Output of a DFT surrogate for materials that may not exist.

Within ML-r2SCAN+rVV10, Y2SnS5 (Cmcm) is found to have a volume of 25.8 Å³/atom.